# Neural-network predictions for real and hypothetical materials

## B2 La1 Ru3 (101̄1) surface [P6/mmm]
ML-r²SCAN results
WF: 3.52 eV

## β-Al1.25In0.25Ga0.5O3/β-Al0.5In0.25Ga1.25O3 on β-Ga2O3(001)
an ML model of a dielectric-dependent hybrid with spin–orbit coupling results
remark: this method failed a lab check
valence band offset E_v(β-Al₁.₂₅In₀.₂₅Ga₀.₅O₃) − E_v(β-Al₀.₅In₀.₂₅Ga₁.₂₅O₃): -0.28 eV

## Ba3 Co4 Nb4 O20 Sr1 [P1]
ML-r²SCAN+U results
elastic shear modulus: 75 GPa

## Co3 In1 Pt1 [Cmcm]
ML-r²SCAN results
incompressibility: 170 GPa